| crystal | symmetry | case | functional | result |
|---|---|---|---|---|
| AlAs1−xPx (x = 0.125)/In0.125Al0.875As0.6875P0.3125 heterojunction on a (001) GaAs substrate | - | - | ML-HSE06 + spin-orbit coupling | estimated band gap of AlAs0.875P0.125 1.98 eV |
| SrCN2 (strontium cyanamide) | R-3c | (11-20)-oriented surface | ML-r2SCAN meta-GGA | estimated surface band gap 3.18 eV |